Rough figures, taken from calculations and perturbed at random.

Approximate DFT (r2SCAN) puts the binding energy (positive if they attract) (Si_Hf(-2) + Ta_Hf(-4) → Si_Hf–Ta_Hf(-6)) for a pair made of a silicon-on-hafnium substitution and a tantalum-on-hafnium substitution (Si_Hf–Ta_Hf) in o-HfO2 (Pca21) (remark: some electrons of Si_Hf–Ta_Hf(-6) may be the host's own; Si_Hf–Ta_Hf(-6) may not be converged; the host may rearrange around Si_Hf–Ta_Hf(-6); some electrons of Ta_Hf(-4) may be the host's own) at about -0.79 eV.
Turning to a pair made of a scandium-on-hafnium substitution and a tantalum-on-hafnium substitution (Sc_Hf–Ta_Hf) in ordered Hf0.5Zr0.5O2 (Pc, atomically ordered alloy), the approximate hybrid DFT (HSE06) binding energy (positive if they attract) (between neutral defects) amounts to 4.18 eV.
In the approximate r2SCAN+rVV10 description of Ama2 Sr2GeSe4(100) on F-43m ScPtSb(110), the work of separation is about 1.14 J/m².
Note on a Σ9(221) GB in molybdenum containing a monovacancy at the large-volume site: segregation energy per defect with approximate DFT (r2SCAN) is about -0.7 eV.
The approximate DFT (r2SCAN) number for the free energy of segregation to grain boundaries of the Rh host with Ge solute at T = 850 K is -0.3 eV.
Approximate hybrid DFT (HSE06) migration barrier (along [0 0 1]) for magnesium diffusing interstitially in α-quartz SiO2 (+2 charge state): about 0.02 eV.
The predicted unrelaxed work of separation for the MoRu–amorphous HfO2 interface (remark: a learned potential made the glass), using approximate DFT (r2SCAN), is 2.29 J/m².
For the upper bound on the migration barrier (in all three dimensions) of lithium diffusing interstitially in β-Ga2O3 (+1 charge state), approximate DFT (r2SCAN) yields about 1.6 eV.
For the Ge–Al0.1875Ga0.8125As0.875P0.125 heterointerface (substrate: Ge(110)), the approximate HSE06+SOC hole barrier from the first layer into the second is about 0.61 eV.
For the migration barrier (in all three dimensions) for tin diffusing interstitially in CdTe (+2 charge state), the approximate DFT (r2SCAN) value is about 0.83 eV.
